Crystal; Space group; Theory; Volume [Å^3/atom]
LuY(BO₃)₂; R3̄; ML-r2SCAN0; 11.5